{"formula": "ZrSrBaS4", "sg": "I4mm, No. 107", "xc": "ML-r²SCAN+rVV10", "E_CB2 − E_CB1 [eV]": 1.04}
{"formula": "RhOI", "sg": "Pmmn, No. 59", "case": "300 K", "xc": "ML-r²SCAN+rVV10", "median group velocity of heat-carrying phonons [km s⁻¹]": 2.60}